Surrogate-model predictions

We ran estimated r²SCAN+rVV10 on LaSn3(100) deposited on LaCuO3(01-12) and found that its W_sep is 4.62 J m⁻².

When Hf2Ge(101) deposited on Si(100) is calculated with estimated r²SCAN+rVV10 (remark: this method failed a lab check: work of separation), the W_sep is 3.12 J m⁻².

We ran estimated r²SCAN+rVV10 on Ir(110) deposited on Ca3SnO(100) (remark: this method failed a lab check: work of separation) and found that its W_sep is 2.07 J m⁻².

When Fm-3m CaF2(110) on P21/c Ca3WO6(001) is calculated with estimated r²SCAN+rVV10, the W_sep is 1.12 J m⁻².